Learned estimates of DFT results

- TbGeSe3 (R-3), Ge-on-Tb antisite, growth conditions giving the lowest defect formation energy: ML-r²SCAN with HSE06 band edges (remark: further charges may be stable) ΔHf (EF = E_VBM + Eg/2) 0.9 eV
- SiC (R3m), P on the Si site (P_Si), in the growth that favours it most: ML-r²SCAN with HSE06 band edges (remark: further charges may be stable) ΔHf (EF = E_VBM + Eg/2) -0.1 eV
- CaLa6V4O20 (P-1), La antisite on the Ca site (La_Ca), in the growth that favours it most: ML-r²SCAN with HSE06 band edges (remark: further charges may be stable) ΔHf (EF = E_VBM + Eg/2) -1.2 eV
- Ba2Y2O5 (C2/m), H at an interstitial site (H_i): an ML model of the study of a defect (r²SCAN, against HSE06's band edges) (remark: further charges may be stable) defect formation enthalpy at mid-gap EF under the growth conditions most favourable to the defect 0.5 eV
- ZrO2 (P21/c), Nb on the Zr site (Nb_Zr): an ML model of the study of a defect (r²SCAN, against HSE06's band edges, with one trapped carrier's self-interaction removed) (remark: further charges may be stable) defect formation enthalpy at mid-gap EF under the growth conditions most favourable to the defect -0.3 eV
- AgCrZrS4 (P2), P on the Cr site (P_Cr), in the growth that favours it most: ML-r²SCAN+rVV10 with HSE06 band edges (remark: further charges may be stable) ΔHf (EF = E_VBM + Eg/2) 1.2 eV
- Ba5Ge2N6 (C2/c), Bi on Ge's site: an ML model of the study of a defect (r²SCAN, against HSE06's band edges) (remark: further charges may be stable) defect formation enthalpy at mid-gap EF under the growth conditions most favourable to the defect 2.0 eV
- AgCu2VO4 (C2/c), H at an interstitial site (H_i): an ML model of the study of a defect (r²SCAN, against HSE06's band edges) (remark: further charges may be stable) defect formation enthalpy at mid-gap EF under the growth conditions most favourable to the defect 1.3 eV
- Ba3MgSb2O9 (P63/mmc), S on the Mg site (S_Mg), in the growth that favours it most: ML-r²SCAN with HSE06 band edges (remark: further charges may be stable) ΔHf (EF = E_VBM + Eg/2) 2.1 eV
- Cs2N2Te (R-3m), H at an interstitial site (H_i): an ML model of the study of a defect (r²SCAN, against HSE06's band edges, with one trapped carrier's self-interaction removed) (remark: further charges may be stable) defect formation enthalpy at mid-gap EF under the growth conditions most favourable to the defect 1.2 eV
- ordered MgSe0.8S0.2 (Immm), N on the S site (N_S), in the growth that favours it most: ML-r²SCAN with HSE06 band edges (remark: further charges may be stable) ΔHf (EF = E_VBM + Eg/2) 1.1 eV
- Ca3SnO (Pm-3m), Sn antisite on the O site (Sn_O), in the growth that favours it most: ML-r²SCAN with HSE06 band edges (remark: further charges may be stable) ΔHf (EF = E_VBM + Eg/2) 4.8 eV